Output of a DFT surrogate (not simulated directly):

crystal & space group & functional & average volume per atom [Å3/atom] \\
\hline
tetragonal Hf₄CoPd intermetallic & P4/mmm & ML-DFT (r2SCAN) & 18.6 \\
tetragonal NbMn₄Au₄ intermetallic & I4/mmm & ML-DFT (r2SCAN) & 16.5 \\
CaIn4Cu3As4O20 & Pbam & ML-hybrid DFT (HSE06) & 12.3 \\
perovskite praseodymium scandate & - & ML-DFT (r2SCAN) & 13.0 \\